Values estimated by a neural network for known or invented materials.

GaTe monolayer contacted by Ag(110) was studied in ML-r2SCAN+rVV10 with HSE06 band edges (remark: this method failed a lab check), where its electron barrier equals 0.39 eV.
Within ML-r2SCAN+rVV10 with HSE06 band edges, MoSSe monolayer (Se side down) contacted by Fe(110) (remark: this method failed a lab check) is found to have an electron barrier of 0.91 eV.
SnS monolayer contacted by Cd(0001) was studied in ML-r2SCAN+rVV10 with HSE06 band edges (remark: this method failed a lab check), where its electron barrier equals 0.73 eV.
Within ML-r2SCAN+rVV10 with HSE06 band edges, WS₂ monolayer contacted by HfN(100) (remark: this method failed a lab check) is found to have an electron barrier of 0.29 eV.
Within ML-r2SCAN+rVV10 with HSE06 band edges, GaTe monolayer contacted by TaN(110) (remark: this method failed a lab check) is found to have an electron barrier of 0.66 eV.
Within ML-r2SCAN+rVV10 with HSE06 band edges, monolayer WSSe (S side down) on TaN(110) (remark: this method failed a lab check) is found to have an electron barrier of 0.46 eV.
Within ML-r2SCAN+rVV10 with HSE06 band edges, arsenene monolayer contacted by CuZn(110) (remark: this method failed a lab check) is found to have an electron barrier of 0.59 eV.
Within ML-r2SCAN+rVV10 with HSE06 band edges, ZrNCl monolayer contacted by ZrC(100) (remark: this method failed a lab check) is found to have an electron barrier of 0.05 eV.
BiOBr monolayer contacted by IrO₂(110) was studied in ML-r2SCAN+rVV10 with HSE06 band edges (remark: this method failed a lab check), where its electron barrier equals 0.07 eV.
Within ML-r2SCAN+rVV10 with HSE06 band edges, WSSe monolayer (Se side down) contacted by Fe(110) (remark: this method failed a lab check) is found to have an electron barrier of 0.94 eV.
monolayer HfSe2 on PdTe2 was studied in ML-r2SCAN+rVV10 with HSE06 band edges (remark: this method failed a lab check), where its electron barrier equals 0.27 eV.
HfSe₂ monolayer contacted by VTe₂ was studied in ML-r2SCAN+rVV10 with HSE06 band edges (remark: this method failed a lab check), where its electron barrier equals 0.27 eV.
Within ML-r2SCAN+rVV10 with HSE06 band edges, Bi₂Te₃ monolayer contacted by Co(10-10) (remark: this method failed a lab check) is found to have an electron barrier of -0.70 eV.
MoTe₂ monolayer contacted by Ti₃C₂Cl₂ was studied in ML-r2SCAN+rVV10 with HSE06 band edges (remark: this method failed a lab check), where its electron barrier equals 0.88 eV.
Within ML-r2SCAN+rVV10 with HSE06 band edges, MoS₂ monolayer contacted by Ru(10-10) (remark: this method failed a lab check) is found to have an electron barrier of 0.83 eV.
monolayer InSe on Ti2CCl2 was studied in ML-r2SCAN+rVV10 with HSE06 band edges (remark: this method failed a lab check), where its electron barrier equals 0.70 eV.
PdS₂ monolayer contacted by Ta₂Se was studied in ML-r2SCAN+rVV10 with HSE06 band edges (remark: this method failed a lab check), where its electron barrier equals 0.39 eV.
Within ML-r2SCAN+rVV10 with HSE06 band edges, SnS₂ monolayer contacted by Re(10-10) (remark: this method failed a lab check) is found to have an electron barrier of 0.87 eV.
Within ML-r2SCAN+rVV10 with HSE06 band edges, PdSe₂ monolayer contacted by Rh(111) (remark: this method failed a lab check) is found to have an electron barrier of 1.02 eV.
SnS monolayer contacted by NbC(100) was studied in ML-r2SCAN+rVV10 with HSE06 band edges (remark: this method failed a lab check), where its electron barrier equals 0.60 eV.
Within ML-r2SCAN+rVV10 with HSE06 band edges, monolayer TiS3 on Al(100) (remark: this method failed a lab check) is found to have an electron barrier of 0.10 eV.
WSSe monolayer (S side down) contacted by Hf(0001) was studied in ML-r2SCAN+rVV10 with HSE06 band edges (remark: this method failed a lab check), where its electron barrier equals 0.76 eV.
Within ML-r2SCAN+rVV10 with HSE06 band edges, ZrS₃ monolayer contacted by MoSi₂(110) (remark: this method failed a lab check) is found to have an electron barrier of 0.10 eV.
WSe₂ monolayer contacted by PtTe was studied in ML-r2SCAN+rVV10 with HSE06 band edges (remark: this method failed a lab check), where its electron barrier equals 1.25 eV.